Task: estimate the ML-r2SCAN with HSE06 band edges result for the Ge(110)/Y₅Si₃ interface (remark: this method failed a lab check).
Answer: Schottky barrier to the valence band 0.17 eV

Task: estimate the ML-r2SCAN with HSE06 band edges result for the 6H-SiC(0001)/Pt₅Ga₃ interface (remark: this method failed a lab check).
Answer: Schottky barrier to the valence band 1.37 eV

Q: What does ML-r2SCAN with HSE06 band edges give for YPt2 on InP(001) (remark: this method failed a lab check)?
A: The Schottky barrier to the valence band is 1.15 eV.

Task: estimate the ML-r2SCAN with HSE06 band edges result for VSi2 on ZnTe(001) (remark: this method failed a lab check).
Answer: Schottky barrier to the valence band 0.68 eV

Q: What does ML-r2SCAN with HSE06 band edges give for the Ga₂AsSb(001)/MoIr₃ interface (remark: this method failed a lab check)?
A: The Schottky barrier to the valence band is 0.24 eV.

Q: What does ML-r2SCAN with HSE06 band edges give for the 4H-SiC(000-1)/NbAu₂ interface (remark: this method failed a lab check)?
A: The Schottky barrier to the valence band is 1.75 eV.

Task: estimate the ML-r2SCAN with HSE06 band edges result for the H-terminated diamond(001)/Au₅Sn interface (remark: this method failed a lab check).
Answer: Schottky barrier to the valence band 0.39 eV

Task: estimate the ML-r2SCAN with HSE06 band edges result for the Si(001)/Ni₂In₃ interface, with Hf segregated at the interface (remark: this method failed a lab check).
Answer: Schottky barrier to the valence band 0.69 eV

Task: estimate the ML-r2SCAN with HSE06 band edges result for RhPb on InGaP2(110) (remark: this method failed a lab check).
Answer: Schottky barrier to the valence band 0.78 eV

Task: estimate the ML-r2SCAN with HSE06 band edges result for the InAlP₂(001)/TaAl₃ interface (remark: this method failed a lab check).
Answer: Schottky barrier to the valence band 1.29 eV

Task: estimate the ML-r2SCAN with HSE06 band edges result for the Si(001)/YC₂ interface (remark: this method failed a lab check).
Answer: Schottky barrier to the valence band 0.82 eV

Task: estimate the ML-r2SCAN with HSE06 band edges result for the CdS(000-1)/YTe interface (remark: this method failed a lab check).
Answer: Schottky barrier to the valence band 2.11 eV

Q: What does ML-r2SCAN with HSE06 band edges give for the H-terminated diamond(110)/PdZn interface (remark: this method failed a lab check)?
A: The Schottky barrier to the valence band is 0.43 eV.

Q: What does ML-r2SCAN with HSE06 band edges give for the diamond(001)/La₂Sn₅ interface (remark: this method failed a lab check)?
A: The Schottky barrier to the valence band is 1.01 eV.

Task: estimate the ML-r2SCAN with HSE06 band edges result for CaMg2 on c-BN(110) (remark: this method failed a lab check).
Answer: Schottky barrier to the valence band 3.69 eV

Q: What does ML-r2SCAN with HSE06 band edges give for the Si(001)/YRh₂ interface (remark: this method failed a lab check)?
A: The Schottky barrier to the valence band is 0.64 eV.